Machine-learning estimates, not calculations

ZrMo2(100)/Re(10-11) by ML-r²SCAN+rVV10 → work of separation 5.43 J/m²
Pm-3m NiAl(110) on P42/mnm Ti2N(110) by ML-r²SCAN+rVV10 → work of separation 3.41 J/m²
Cu3Au(110)/Ag2BaS2(0001) by ML-r²SCAN+rVV10 (remark: this method failed a lab check: work of separation) → work of separation 1.78 J/m²
Nb21S8(110)/CuAlS2(101) by ML-r²SCAN+rVV10 (remark: this method failed a lab check: work of separation) → work of separation 2.55 J/m²
Pd16S7(110)/YAg(110) by ML-r²SCAN+rVV10 → work of separation 3.49 J/m²
SrNbO3(101)/TiGa3(001) by ML-r²SCAN+rVV10 → work of separation 2.34 J/m²
Pm-3m NdCd(111) on Fm-3m HfN(100) by ML-r²SCAN+rVV10 → work of separation 1.7 J/m²
W(110) on TiAl-ended Ti3AlC(111) (antiperovskite structure) by ML-r²SCAN+rVV10 (remark: this method has passed no lab check, and failed one on pairs that react) → work of separation 5.55 J/m²
Cr3C2(001)/TiN(100) by ML-r²SCAN+rVV10 → work of separation 2.64 J/m²
AuSn4(010)/Cd(10-11) by ML-r²SCAN+rVV10 → work of separation 1.01 J/m²
Ca2PI(0001)/GaSb(110) by ML-r²SCAN+rVV10 → work of separation 0.18 J/m²
As(0001)/ZrB2(0001) by ML-r²SCAN+rVV10 → work of separation 2.15 J/m²
V3B2(100)/CsF(110) by ML-r²SCAN+rVV10 (remark: this method failed a lab check: work of separation) → work of separation 0.76 J/m²
ZrS3(001)/ZnSiN2(010) by ML-r²SCAN+rVV10 → work of separation 0.38 J/m²
Be(0001)/zircon-type HfSiO4(101) stack by ML-r²SCAN+rVV10 (remark: this method failed a lab check: a work of adhesion's change between two substrates) → work of separation 0.99 J/m²
tetragonal PbTiO3(100)/Sb2Te3(0001) by ML-r²SCAN+rVV10 → work of separation 0.36 J/m²